At the ML-r²SCAN level, GdCu2InCr8S16 (R3m) (at 300 K) shows a phonon thermal conductivity of the isotopically pure crystal of 5.6 W/m·K.

At the ML-r2SCAN+rVV10 level, Rb2Zn3SiP4 (C222) shows a mean κ_lat at 300 K with no phonon–isotope scattering (r2SCAN phonon BTE) of 2.14 W/m·K.